Sr5Sb2O2 [Pnma], Sb on the Sr site (Sb_Sr) / ML-r2SCAN with HSE06 band edges (remark: further charges may be stable) / (+/0) level relative to the valence band maximum 0.58 eV